crystal & space group & case & theory & remark & result \\
\hline
TaVO$_{5}$ & Pmn2$_{1}$ & - & ML-r2SCAN meta-GGA & - & shear modulus 47 GPa \\
(01-18) Sc$_{2}$Ti$_{4}$In$_{8}$Se$_{25}$ surface & R-3m & - & ML-r2SCAN meta-GGA & - & E$_{surf}$ 0.2 J m⁻² \\
Si-Sn-Ge-Te glass (31 at.% Sn, 10 at.% Ge and 10 at.% Te, balance Si) & - & - & ML-r²SCAN+rVV10 & a learned potential made the glass & formation energy per atom (E$_{form}$) 0.2 eV per atom \\
MnRh3Sb4 & Pm & - & ML-r²SCAN+rVV10 & - & bulk elastic modulus 120 GPa \\
U3Se2S2 & C2/m & - & ML-HSE06 hybrid DFT & - & estimated band gap E$_{g}$ 0.0 eV \\
(0 1 1) Ti$_{2}$TaIr$_{3}$ surface & Pmma & - & ML-r2SCAN meta-GGA & - & DFT-r2SCAN adsorption energy of atomic hydrogen -0.9 eV \\
(10-13) Li$_{2}$BaPb$_{3}$ surface & P6/mmm & - & an ML model of the study of adsorption in HSE06+D4 (starting from r²SCAN+rVV10's structures) & - & ΔE$_{ads}$(CO) at the HSE06-D4 level -0.5 eV \\
niobium digermanide & Cmcm & Ge and Nb on each other's sites, charge: 0 & ML-r2SCAN meta-GGA & - & defect formation energy E$_{form}$ of a closely spaced antisite pair 3.6 eV \\
Se-In-Sb glass (35 at.% In and 14 at.% Sb, balance Se) & - & - & ML-r²SCAN+rVV10 & a learned potential made the glass & formation energy per atom (E$_{form}$) -0.4 eV per atom \\
PtGe$_{2}$Se$_{6}$ & C2/m & Pt and Ge on each other's sites, charge: 0 & ML-r2SCAN meta-GGA & - & defect formation energy E$_{form}$ of a closely spaced antisite pair 0.7 eV \\
MgSnNP & I2$_{1}$2$_{1}$2$_{1}$ & - & ML-HSE06+D3 & - & formation energy -0.4 eV per atom \\
BaAg$_{6}$In$_{4}$ & P-6 & - & ML-r2SCAN meta-GGA & - & ω$_{p}$ 4.7 eV \\
tungsten ditelluride & Pnma & - & ML-r²SCAN+rVV10 & - & ω$_{p}$ 1.0 eV \\
(0 1 1) calcium sulfate surface & P2$_{1}$/c & - & ML-r2SCAN meta-GGA & - & E$_{surf}$ 0.4 J m⁻² \\
I4/mmm NbPd$_{3}$(101)/R3m molybdenum disulfide (0001) interface & - & - & ML-r²SCAN+rVV10 with HSE06 band edges & this method failed a lab check & Schottky barrier Φ$_{n}$ 0.6 eV \\
ReO$_{2}$Cl$_{3}$ & Pnnm & - & ML-r²SCAN+rVV10 & - & formation energy -1.2 eV per atom \\
crystalline Hf$_{3}$TaN$_{4}$/alumina & - & - & ML-r2SCAN meta-GGA & a learned potential made the glass; this method failed a lab check & metal gate effective work function 4.9 eV \\
Zr$_{20}$Cr$_{9}$Ga$_{3}$O$_{4}$ & P6$_{3}$/mcm & - & ML-r2SCAN meta-GGA & - & bulk elastic modulus 116 GPa \\
I4/mmm Ba2HfS4(001) on P63/mmc RhTe(10-10) & - & - & ML-r²SCAN+rVV10 & this method failed a lab check & W$_{sep}$ 0.4 J m⁻² \\
TiHfSi4 & P6/mmm & - & ML-r2SCAN meta-GGA & - & ω$_{p}$ 5.1 eV \\
ordered Cs$_{0.5}$K$_{0.5}$ReO$_{4}$ & R-3m & - & ML-r2SCAN meta-GGA & - & average electron effective mass 6 m_e \\
BaSbBi & Pnma & - & ML-HSE06 with spin-orbit coupling & - & estimated band gap E$_{g}$ 0.0 eV \\
YRh5 on Ga2AsSb(001) & - & - & ML-r²SCAN with HSE06 band edges & this method failed a lab check & Schottky barrier Φ$_{n}$ 0.1 eV \\
rhodium dioxide/AlGaN$_{2}$(10-10) & - & - & ML-r2SCAN meta-GGA & - & energy per unit interface area -1.0 J m⁻² \\
Fm-3m sodium fluoride (100) with a R-3c gallium borate (10-11) overlayer, lattice match 2 & - & - & ML-r²SCAN+rVV10 with HSE06 band edges & - & valence-band offset (GaBO$_{3}$ minus NaF) 1.0 eV \\
(20-21) AcSc$_{3}$ surface & P6$_{3}$/mmc & - & ML-r²SCAN+rVV10 & - & E$_{surf}$ 1.1 J m⁻² \\
In3ScO6 & R-3 & Ni on Sc's site, in the growth that favours it most & ML-r²SCAN with HSE06 band edges & further charges may be stable & defect formation energy at mid-gap 0.7 eV \\
O$_{3}$Ni$_{3}$Pt$_{2}$ & Pmmm & neutral Ni monovacancy, Ni-rich conditions & ML-r2SCAN meta-GGA & - & E$_{form}$ 0.5 eV \\
V$_{3}$Rh/4H-SiC(0001) & - & - & ML-r²SCAN with HSE06 band edges & this method failed a lab check & Schottky barrier Φ$_{n}$ 1.1 eV \\
AuPdAl & Pnma & - & ML-r2SCAN meta-GGA & - & bulk elastic modulus 158 GPa \\
(3 1 0) MgHf$_{4}$N$_{5}$ surface & I4/m & - & ML-r2SCAN meta-GGA & - & work function φ 2.0 eV \\
(1 0 -1) Pr$_{14}$V$_{6}$Zn$_{8}$Ni$_{7}$Sn surface & P2$_{1}$/m & - & ML-r2SCAN meta-GGA & - & E$_{surf}$ 1.1 J m⁻² \\